formula	method	remark	result
interface of AlAs0.3125P0.6875 with In0.0625Al0.9375P, strained to InP (001)	ML-HSE06 + SOC	this method failed a lab check	conduction band offset of In0.0625Al0.9375P with respect to AlAs0.3125P0.6875 0.0 eV
AlAs0.3125P0.6875/In0.0625Ga0.9375As on GaSb(001)	ML-HSE06 + SOC	this method failed a lab check	conduction band offset of In0.0625Ga0.9375As with respect to AlAs0.3125P0.6875 -0.3 eV
interface of In0.75Ga0.25As0.875Sb0.125 with In0.3125Al0.6875As0.8125Sb0.1875, strained to InP (001)	ML-HSE06 + SOC	this method failed a lab check	conduction band offset of In0.3125Al0.6875As0.8125Sb0.1875 with respect to In0.75Ga0.25As0.875Sb0.125 0.9 eV
interface of In0.5Ga0.5As with In0.75Al0.25P, strained to GaAs (001)	ML-HSE06 + SOC	this method failed a lab check	conduction band offset of In0.75Al0.25P with respect to In0.5Ga0.5As 0.6 eV
interface of Al0.4375Ga0.5625As0.25P0.75 with In0.125Al0.625Ga0.25P, strained to GaAs (001)	ML-HSE06 + SOC	this method failed a lab check	conduction band offset of In0.125Al0.625Ga0.25P with respect to Al0.4375Ga0.5625As0.25P0.75 -0.1 eV
interface of Zn0.8125Mg0.1875Se with In0.6875Ga0.3125P, strained to InP (001)	ML-HSE06 + SOC	this method failed a lab check	conduction band offset of In0.6875Ga0.3125P with respect to Zn0.8125Mg0.1875Se -0.3 eV
interface of Ge with InSb, strained to InP (001)	ML-HSE06 + SOC	this method failed a lab check	conduction band offset of InSb with respect to Ge 0.2 eV
interface of In0.1875Ga0.8125As with Al0.5Ga0.5As, strained to InP (001)	ML-HSE06 + SOC	this method failed a lab check	conduction band offset of Al0.5Ga0.5As with respect to In0.1875Ga0.8125As 0.6 eV
interface of In0.125Al0.875As with ZnSe0.9375Te0.0625, strained to GaAs0.125P0.875 (110)	ML-HSE06 + SOC	this method failed a lab check	conduction band offset of ZnSe0.9375Te0.0625 with respect to In0.125Al0.875As 0.3 eV
interface of GaAs0.9375Sb0.0625 with InP, strained to Si0.59375Ge0.40625 (001)	ML-HSE06 + SOC	this method failed a lab check	conduction band offset of InP with respect to GaAs0.9375Sb0.0625 -0.1 eV
interface of Si0.6875Ge0.3125 with Si0.3125Ge0.6875, strained to Si0.25Ge0.75 (001)	ML-HSE06 + SOC	this method failed a lab check	conduction band offset of Si0.3125Ge0.6875 with respect to Si0.6875Ge0.3125 0.4 eV
interface of InAs0.5Sb0.5 with In0.3125Ga0.6875Sb, strained to In0.3125Ga0.6875Sb (110)	ML-HSE06 + SOC	this method failed a lab check	conduction band offset of In0.3125Ga0.6875Sb with respect to InAs0.5Sb0.5 0.4 eV